Predictions of a model fitted to DFT for known or invented materials (not simulated directly):

With ML-hybrid DFT (HSE06), we obtain for Ni on Al's site in Al4TiO8 (C2/m) (remark: further charges may be stable) a (0/+) defect level above the top of the valence band of 0.9 eV. Calculations on Fe at the Sn position (Fe_Sn) in tin oxide SnO2 (P4_2/mnm) with ML-hybrid DFT (HSE06) (remark: further charges may be stable) yield a (0/+) defect level above the top of the valence band of 0.4 eV. With ML-r²SCAN with HSE06 band edges, we obtain for Gd on Zn's site in BeZnSi2P4 (I-4) (remark: further charges may be stable; 4f levels left out) a (0/+) defect level above the top of the valence band of 1.8 eV. Calculations on N on O's site in BiVO4 (P21/c) with ML-r²SCAN with HSE06 band edges (remark: further charges may be stable) yield a (0/+) defect level above the top of the valence band of 1.0 eV. With ML-hybrid DFT (HSE06), we obtain for interstitial H (H_i) in Bi2OS2 (P4/nmm) (remark: further charges may be stable) a (0/+) defect level above the top of the valence band of 1.3 eV. Calculations on interstitial O in V3Zn3P5O23 (P21/m) with ML-r²SCAN with HSE06 band edges (remark: further charges may be stable) yield a (0/+) defect level above the top of the valence band of 1.4 eV. With ML-r²SCAN with HSE06 band edges, we obtain for C at the O position (C_O) in AlSiO3 (P-31m) (remark: further charges may be stable) a (0/+) defect level above the top of the valence band of 1.6 eV. Calculations on vanadium at the Cu position in neodymium copper sulfide NdCuS2 (P2_1/c) with ML-r²SCAN with HSE06 band edges (remark: further charges may be stable; 4f levels left out) yield a (0/+) defect level above the top of the valence band of 1.7 eV.